Surrogate-model predictions

When Pm-3m MgAu(100) on I4/mmm Ba4As2O(101) is calculated with surrogate r²SCAN+rVV10 (remark: this method failed a lab check: work of separation), the ideal work of separation is 1.08 J/m^2.
We ran surrogate r²SCAN+rVV10 on the ZnTiO<sub>3</sub>(0001)–Au(111) interface (remark: this method failed a lab check: a work of adhesion's change between two substrates) and found that its ideal work of separation is 0.91 J/m^2.
We ran surrogate r²SCAN+rVV10 on Fd-3m Si(111) on Fm-3m Ar(111) and found that its ideal work of separation is 0.18 J/m^2.
When P6/mmm MgB2(10-11) on Pnma YF3(010) is calculated with surrogate r²SCAN+rVV10 (remark: this method failed a lab check: work of separation), the ideal work of separation is 0.77 J/m^2.
We ran surrogate r²SCAN+rVV10 on hexagonal PbI<sub>2</sub>(0001) [4H polytype] grown on rhombohedral AgScO<sub>2</sub>(01-12) and found that its ideal work of separation is 0.29 J/m^2.
When rhombohedral RbLuSe<sub>2</sub>(0001) grown on cubic PbS(111) is calculated with surrogate r²SCAN+rVV10, the ideal work of separation is 0.96 J/m^2.
We ran surrogate r²SCAN+rVV10 on NaTl-type LiGa(110) grown on cubic LaNi<sub>2</sub>(110) and found that its ideal work of separation is 2.18 J/m^2.
When fluorite CaF<sub>2</sub>(110) grown on γ-AgI(100) is calculated with surrogate r²SCAN+rVV10, the ideal work of separation is 0.3 J/m^2.
When the Al-terminated V<sub>2</sub>AlC(0001)–K(110) interface is calculated with surrogate r²SCAN+rVV10 (remark: this method has passed no lab check, and failed one on pairs that react), the ideal work of separation is 0.84 J/m^2.
When cubic Co<sub>2</sub>MnSi(110) grown on β′-TaRu(110) is calculated with surrogate r²SCAN+rVV10, the ideal work of separation is 4.53 J/m^2.
We ran surrogate r²SCAN+rVV10 on orthorhombic GeSe(001) grown on cubic InAs(110) and found that its ideal work of separation is 0.4 J/m^2.
When rhombohedral CrI<sub>3</sub>(0001) grown on cubic Si(111) is calculated with surrogate r²SCAN+rVV10, the ideal work of separation is 0.7 J/m^2.
We ran surrogate r²SCAN+rVV10 on R-3m CaCN2(01-12) on Pnma GdAlO3(100) and found that its ideal work of separation is 1.77 J/m^2.
We ran surrogate r²SCAN+rVV10 on hexagonal NdGa<sub>2</sub>(0001) grown on trigonal SrMg<sub>2</sub>N<sub>2</sub>(10-11) (remark: this method failed a lab check: work of separation) and found that its ideal work of separation is 1.37 J/m^2.
When Fe(110) on MgF2(110) (rutile structure) is calculated with surrogate r²SCAN+rVV10 (remark: this method failed a lab check: a work of adhesion's change between two substrates), the ideal work of separation is 0.98 J/m^2.
When the NaF(110)–CuAu(101) interface is calculated with surrogate r²SCAN+rVV10 (remark: this method failed a lab check: a work of adhesion's change between two substrates), the ideal work of separation is 0.6 J/m^2.
We ran surrogate r²SCAN+rVV10 on cubic TiN(100) grown on cubic MnSe(100) (remark: this method failed a lab check: work of separation) and found that its ideal work of separation is 1.11 J/m^2.
When monoclinic Pt<sub>3</sub>Si(11-1) grown on rhombohedral AgScO<sub>2</sub>(0001) is calculated with surrogate r²SCAN+rVV10 (remark: this method failed a lab check: work of separation), the ideal work of separation is 1.98 J/m^2.
We ran surrogate r²SCAN+rVV10 on P4mm BaTiO3(100) on Fm-3m NiO(100) and found that its ideal work of separation is 2.7 J/m^2.
When orthorhombic ZrGe<sub>2</sub>(021) grown on tetragonal TiAl(101) is calculated with surrogate r²SCAN+rVV10, the ideal work of separation is 2.81 J/m^2.
When tetragonal Nb<sub>4</sub>N<sub>5</sub>(100) grown on tetragonal CuAu(001) is calculated with surrogate r²SCAN+rVV10, the ideal work of separation is 2.44 J/m^2.
We ran surrogate r²SCAN+rVV10 on orthorhombic HfSi(210) grown on orthorhombic GeAsSe(001) (remark: this method failed a lab check: work of separation) and found that its ideal work of separation is 0.94 J/m^2.
We ran surrogate r²SCAN+rVV10 on P63/mmc Zr(10-10) on P-31c Ti6O(10-10) and found that its ideal work of separation is 4.07 J/m^2.
We ran surrogate r²SCAN+rVV10 on A15 Nb<sub>3</sub>Au(100) grown on cubic BaO(100) (remark: this method failed a lab check: work of separation) and found that its ideal work of separation is 1.57 J/m^2.